ML-r2SCAN+rVV10 with HSE06 band edges gives Ta(110)/ZnO(11−20) an n-type Schottky barrier of -0.26 eV.

ML-r2SCAN+rVV10 with HSE06 band edges gives Ga(010)/TeO2(101) an n-type Schottky barrier of 1.52 eV.

ML-r2SCAN+rVV10 with HSE06 band edges predicts that Al(111)/SrMoO4(001) has an n-type Schottky barrier of 0.58 eV.

ML-r2SCAN+rVV10 with HSE06 band edges predicts that Bi(0001)/corundum-structured In2O3(0001) has an n-type Schottky barrier of -0.01 eV.

ML-r2SCAN+rVV10 with HSE06 band edges gives Al(001) on Sr-ended SrSnO3(010) (orthorhombic perovskite structure) an n-type Schottky barrier of -0.23 eV.

ML-r2SCAN+rVV10 with HSE06 band edges predicts that Bi(0001)/Sr-ended SrSnO3(010) has an n-type Schottky barrier of 1.27 eV.

ML-r2SCAN+rVV10 with HSE06 band edges gives Au(111)/Ta2O5(111) an n-type Schottky barrier of 1.64 eV.

ML-r2SCAN+rVV10 with HSE06 band edges gives Ag(111)/AlN(11−20) an n-type Schottky barrier of 3.01 eV.

ML-r2SCAN+rVV10 with HSE06 band edges gives Ag(001) on BN(0001) (layered boron nitride structure) an n-type Schottky barrier of 2.68 eV.

ML-r2SCAN+rVV10 with HSE06 band edges predicts that Ga(010)/corundum-structured Al2O3(11−20) has an n-type Schottky barrier of 3.14 eV.

ML-r2SCAN+rVV10 with HSE06 band edges predicts that Y(0001)/SnO2(101) has an n-type Schottky barrier of -0.35 eV.

ML-r2SCAN+rVV10 with HSE06 band edges gives Ta(110)/β-gallia-structured Ga2O3(010) an n-type Schottky barrier of 0.47 eV.